Estimates from a network trained on simulations for possibly hypothetical materials (not simulated directly):

HfHgO12S3 (R3c, rhombohedral) / ML-r2SCAN+U shifted to the HSE06 gap / Abbe number (ν_d) 43
K2TlBiF6 (R3) / ML-r2SCAN shifted to the HSE06 gap / Abbe number (ν_d) 33
F7HfY (P2_1, monoclinic) / ML-r2SCAN shifted to the HSE06 gap / Abbe number (ν_d) 93
F6RuSr (R-3m, rhombohedral) / ML-r2SCAN shifted to the HSE06 gap / Abbe number (ν_d) 37
vanadium tribromide (P-1, triclinic) / ML-r2SCAN+U+rVV10 shifted to the HSE06 gap / Abbe number (ν_d) 9
B2O6RaTi (R-3c, rhombohedral) / ML-r2SCAN shifted to the HSE06 gap / Abbe number (ν_d) 27
Cl6GeSn2 (C2/m, monoclinic) / ML-r2SCAN+rVV10 shifted to the HSE06 gap / Abbe number (ν_d) 15
KLi2O4Ta (I-42m, tetragonal) / ML-r2SCAN shifted to the HSE06 gap / Abbe number (ν_d) 49